{"formula": "ZnS0.25Te0.75/MgS heterostructure, strained to Cd0.4375Mg0.5625S (110)", "xc": "ML-HSE06 + SOC", "remark": "this method failed a lab check", "valence-band offset (ZnS0.25Te0.75 minus MgS) [eV]": 2.34}
{"formula": "AlSb/Al0.1875Ga0.8125As0.375Sb0.625 heterostructure, strained to GaSb (001)", "xc": "ML-HSE06 + SOC", "remark": "this method failed a lab check", "valence-band offset (AlSb minus Al0.1875Ga0.8125As0.375Sb0.625) [eV]": -0.28}
{"formula": "In0.3125Ga0.6875As/In0.4375Al0.5625As0.125Sb0.875 heterostructure, strained to AlAs (001)", "xc": "ML-HSE06 + SOC", "remark": "this method failed a lab check", "valence-band offset (In0.3125Ga0.6875As minus In0.4375Al0.5625As0.125Sb0.875) [eV]": -0.81}
{"formula": "Si0.25Ge0.75/In0.4375Al0.5625As heterostructure, strained to Si (110)", "xc": "ML-HSE06 + SOC", "remark": "this method failed a lab check", "valence-band offset (Si0.25Ge0.75 minus In0.4375Al0.5625As) [eV]": 0.46}
{"formula": "In0.8125Ga0.1875As0.875Sb0.125/GaAs0.8125Sb0.1875 heterostructure, strained to In0.8125Al0.1875As (001)", "xc": "ML-HSE06 + SOC", "remark": "this method failed a lab check", "valence-band offset (In0.8125Ga0.1875As0.875Sb0.125 minus GaAs0.8125Sb0.1875) [eV]": -0.18}
{"formula": "Zn0.1875Cd0.8125Se/InAs0.25P0.75 on InP(001)", "xc": "ML-HSE06 + SOC", "remark": "this method failed a lab check", "valence-band offset (Zn0.1875Cd0.8125Se minus InAs0.25P0.75) [eV]": -0.44}
{"formula": "Cd0.0625Mg0.9375S/Si0.90625Sn0.09375 heterostructure, strained to Si0.25Ge0.75 (001)", "xc": "ML-HSE06 + SOC", "remark": "this method failed a lab check", "valence-band offset (Cd0.0625Mg0.9375S minus Si0.90625Sn0.09375) [eV]": -2.21}
{"formula": "In0.8125Al0.125Ga0.0625Sb/Al0.5625Ga0.4375As0.375Sb0.625 heterostructure, strained to AlSb (001)", "xc": "ML-HSE06 + SOC", "remark": "this method failed a lab check", "valence-band offset (In0.8125Al0.125Ga0.0625Sb minus Al0.5625Ga0.4375As0.375Sb0.625) [eV]": 0.43}
{"formula": "Al0.0625Ga0.9375As0.1875Sb0.8125/In0.3125Al0.6875As heterostructure, strained to In0.375Al0.625As (001)", "xc": "ML-HSE06 + SOC", "remark": "this method failed a lab check", "valence-band offset (Al0.0625Ga0.9375As0.1875Sb0.8125 minus In0.3125Al0.6875As) [eV]": 1.12}
{"formula": "Al0.75Ga0.25As0.75Sb0.25/Cd0.3125Mg0.6875S0.9375Se0.0625 heterostructure, strained to GaAs (110)", "xc": "ML-HSE06 + SOC", "remark": "this method failed a lab check", "valence-band offset (Al0.75Ga0.25As0.75Sb0.25 minus Cd0.3125Mg0.6875S0.9375Se0.0625) [eV]": 2.25}
{"formula": "GaSb/In0.0625Al0.9375Sb on InAs(001)", "xc": "ML-HSE06 + SOC", "remark": "this method failed a lab check", "valence-band offset (GaSb minus In0.0625Al0.9375Sb) [eV]": 0.39}
{"formula": "Zn0.8125Mg0.1875S0.1875Te0.8125/In0.4375Al0.4375Ga0.125As0.375P0.125Sb0.5 heterostructure, strained to ZnTe (110)", "xc": "ML-HSE06 + SOC", "remark": "this method failed a lab check", "valence-band offset (Zn0.8125Mg0.1875S0.1875Te0.8125 minus In0.4375Al0.4375Ga0.125As0.375P0.125Sb0.5) [eV]": -0.53}